Properties predicted by machine learning for possibly hypothetical materials.

ML-r2SCAN+rVV10 shifted to the HSE06 gap predicts that LaAs$_2$ (space group Cc) has a 589 nm absorption coefficient due to k-conserving transitions of 30 per μm. ML-r2SCAN+rVV10 shifted to the HSE06 gap gives Fr$_2$Sb$_3$ (space group Fmmm) a 589 nm absorption coefficient due to k-conserving transitions of 19 per μm. ML-DFT (r2SCAN) gives Cu$_4$Ni$_8$Ca (space group I4/mmm) a reflectance at 450 nm of 56 %. ML-DFT (r2SCAN) gives Al$_3$IrNi$_4$La$_2$ (space group P$\bar{4}$m2) a transverse sound velocity of 1.9 km s⁻¹. ML-DFT (r2SCAN) gives In$_2$Ag$_2$SiS$_6$ (space group Cc) a vibrational Helmholtz free energy at 600 K of -156 meV/atom. ML-r2SCAN with spin–orbit coupling predicts that AlCu$_2$BiS$_4$ (space group I$\bar{4}$2m) has a valence-band spin splitting Δ$_v$ of 12.8 meV. ML-DFT (r2SCAN) predicts that Cu$_2$Mn$_3$Sc (space group Cmmm) has an ε′(633 nm) of -3. ML-r2SCAN+rVV10 predicts that Sn$_2$GaInS$_5$ (space group Cmc2$_1$) has an estimated band gap volume deformation potential of 3.6 eV.